Predictions of a model fitted to DFT for materials that may not exist (not first-principles results)

formula & functional & remark & formation energy [eV/atom] \\
\hline
amorphous Sb40Y27Ta24Sc9 oxide & ML-r2SCAN & a learned potential made the glass & -2.71 \\
amorphous germanium magnesium oxynitride (Ge$_{0.57}$Mg$_{0.43}$O$_{0.903}$N$_{0.445}$) & ML-r2SCAN & a learned potential made the glass & -1.86 \\